Formula; Theory; Remark; Mean coordination number ⟨r⟩
GeAsSbTe glass (atomic ratio Ge:As:Sb:Te = 35:9:16:40); ML-r2SCAN+rVV10; a learned potential made the glass; 3.0